Surrogate-model predictions

monoclinic HfO2, Li in place of one Hf atom beside Fe replacing a Hf atom by ML-predicted HSE06 (remark: shallow levels aren't counted) => position of the +2/+1 level above the VBM 0.33 eV